| formula | symmetry | theory | electrical resistivity at 300 K [uOhm cm] |
|---|---|---|---|
| ErPd₃S₄ | Pm3̄n | ML-r2SCAN | 101 |
| ThSnAl | P6̄2m | ML-r2SCAN | 47 |
| Na₈La₂₁Y₇ | P3̄m1 | ML-PBEsol+SOC | 180 |
| Ti₉Zn₃FeGe₁₆ | C2 | ML-r2SCAN | 77 |
| Ga₅Al₂C₃ | R3̄m | ML-PBEsol | 14.9 |
| TiAgZnIn | Fd-3m | ML-PBEsol | 38.0 |
| LaTi₂Cr₃Ge₃ | P6₃/mmc | ML-r2SCAN | 92 |
| Hf₄LaN₅ | I4/m | ML-r2SCAN | 20.2 |
| CoMnS₂ | P3̄m1 | ML-r2SCAN | 49 |
| SnGa2 | I41/amd | ML-r2SCAN | 14.0 |
| Y₂Hf₅Al₂NiMo₂ | P4/mmm | ML-r2SCAN | 57 |
| ordered PdPt₄Te₁.₅Se₂.₅ | P1 | ML-PBEsol | 39.6 |